Surrogate-model predictions for real and hypothetical materials

- NaAgGa2Te4 (space group I-4), at 300 K: ML-r²SCAN+rVV10 median lifetime (heat carriers) 12.6 ps
- Mg4Mn3HfO12 (space group R-3m), at 300 K: ML-r²SCAN+U median lifetime (heat carriers) 13.4 ps
- HfNBr (space group R-3m), temp. 300 K: ML-r²SCAN+rVV10 median lifetime (heat carriers) 19.5 ps
- Sr6PrScB6O18 (space group R-3), temp. 300 K: ML-DFT-r2SCAN median lifetime (heat carriers) 4.5 ps